Si32.3Mg3.6O55.8N8.3 glass by ML-r2SCAN (remark: a learned potential made the glass) -> static dielectric constant 4.89
amorphous Si81Zn19 oxynitride with 50% N by ML-r²SCAN+rVV10 (remark: a learned potential made the glass) -> density 3.09 g/cm³
MgSi2O5 in P-1, (001) slab by ML-r2SCAN -> surface energy 1.05 J/m2
Fe-P-B-C glass (19 at.% P, 7 at.% B and 5 at.% C, balance Fe) by ML-r2SCAN (remark: a learned potential made the glass; the modulus is about 15% above a fully relaxed glass's) -> Young's modulus 158 GPa
PdMg in P-6m2 by ML-HSE06 -> estimated band gap 0.00 eV
bct In, dilute-limit Si incorporation by ML-r2SCAN -> heat of solution from its element 1.24 eV
Pd2PbO6 in C2/m by ML-r²SCAN+rVV10 -> hole mass 3.00 m_e
InTl9OF16 in I222, temperature: 300 by ML-r2SCAN -> mean lattice thermal conductivity with one isotope of each element at 300 K by the Boltzmann equation in r2SCAN 0.42 W/(m K)
amorphous Ge50Zr48Al2 oxide by ML-r²SCAN+rVV10 (remark: a learned potential made the glass) -> Young's modulus 95 GPa
Pu2YNa3Se6 in C2/m, neutral point defect V_Na, in the sodium-rich limit by ML-r²SCAN+rVV10 -> defect formation energy 2.52 eV
monolayer BiOBr on In(001) by ML-r²SCAN+rVV10 with HSE06 band edges (remark: this method failed a lab check) -> electron barrier -0.38 eV
NH4InO(PO4)·H2O in P2_1 by ML-r²SCAN+U+rVV10 -> energy of formation -1.48 eV/atom
Si33.8Ba7.4O26.5N32.3 glass by ML-r²SCAN+rVV10 (remark: a learned potential made the glass) -> Young's modulus 113 GPa
BiSnMgBa in I4/mmm by ML-r²SCAN+rVV10, from the Fermi surface -> mean plasma frequency 3.81 eV
PbSnO3/SrZrO3 heterojunction on LaInO3(001) by an ML model of a dielectric-dependent hybrid with spin–orbit coupling (remark: this method failed a lab check) -> hole barrier from the first layer into the second 0.91 eV
Se-In-Ge-S glass (32 at.% In, 7 at.% Ge and 5 at.% S, balance Se) by ML-r²SCAN+rVV10 (remark: a learned potential made the glass) -> density 5.26 g/cm³
Zn10Ca4Sr2Se7S9 in Cmcm by ML-r²SCAN+rVV10 -> hole mass 0.90 m_e
NbBa2TlO6 in I4/m, (101) slab, from the bulk band edges by ML-HSE06 -> ionization energy 5.14 eV
Rb2ThSe3 in C2/m, (10-1) surface by ML-r²SCAN+rVV10 -> ionization energy 4.76 eV
Ge(110) with a Zr2Ag overlayer by ML-r²SCAN with HSE06 band edges (remark: this method failed a lab check) -> electron barrier 0.57 eV
Zr6Ge2B in P-62m by ML-r2SCAN -> energy of formation -0.68 eV/atom
Al2InP3 in Imm2, (013) slab by ML-r²SCAN+rVV10 -> surface energy 1.11 J/m2
SiB0.878N0.163 glass (2.564 g/cm3) by ML-r²SCAN+rVV10 (remark: a learned potential made the glass) -> formation energy 0.14 eV/atom
(Si0.66Zr0.34)O2 glass by ML-r²SCAN+rVV10 (remark: a learned potential made the glass) -> density 3.18 g/cm³